Output of a DFT surrogate for possibly hypothetical materials (not simulated directly).

| Crystal | Functional | Remark | n-type Schottky barrier height [eV] |
|---|---|---|---|
| Ta(110) (Im-3m) on top of IrP3(110) (Im-3) | ML-r2SCAN+rVV10 with HSE06 band edges | this method failed a lab check | 0.99 |